Surrogate-model predictions

{"compound": "monoclinic HfO2", "space_group": "P21/c", "system": "Li_Hf substitutional defect next to Sr on the Hf sublattice", "method": "surrogate HSE06", "remark": "shallow levels aren't counted", "thermodynamic charge transition level (0/-1) from the valence band [eV]": 0.99}
{"compound": "α-Al2O3", "space_group": "R-3c", "system": "nearest-neighbour pair of the N-on-O substitution and the Sc-on-Al substitution", "method": "ML-estimated HSE06", "binding energy when E_F lies at the valence band's top [eV]": 0.35}
{"compound": "4H-SiC", "system": "nearest-neighbor pair of O on the Si site and B on the Si site", "method": "ML-HSE06", "binding energy for E_F pinned at mid-gap [eV]": 0.67}